Estimated by a model fitted to DFT

Within ML-estimated r2SCAN+rVV10, FeSe2 (101)/AlAs (110) is found to have a work of separation of 0.84 J/m².
Sr2NBr (0001)/LaSF (001) was studied in ML-estimated r2SCAN+rVV10, where its work of separation equals 0.34 J/m².
Within ML-estimated r2SCAN+rVV10, SrPd2 (111)/LaRhO3 (110) (remark: this method failed a lab check: work of separation) is found to have a work of separation of 2.72 J/m².
PdCoO2 (0001)/SnO2 (101) was studied in ML-estimated r2SCAN+rVV10 (remark: this method failed a lab check: work of separation), where its work of separation equals 3.2 J/m².
Within ML-estimated r2SCAN+rVV10, YCu5 (0001)/tetragonal HfO2 (001) (remark: this method failed a lab check: work of separation) is found to have a work of separation of 1.55 J/m².
Within ML-estimated r2SCAN+rVV10, TiB2 (0001)/TiAl3 (112) is found to have a work of separation of 4.26 J/m².
Within ML-estimated r2SCAN+rVV10, CdTe (100)/CrN (100) is found to have a work of separation of 0.67 J/m².
Within ML-estimated r2SCAN+rVV10, Ce(001) on CaF2(111) (fluorite structure) (remark: this method failed a lab check: a work of adhesion's change between two substrates) is found to have a work of separation of 0.69 J/m².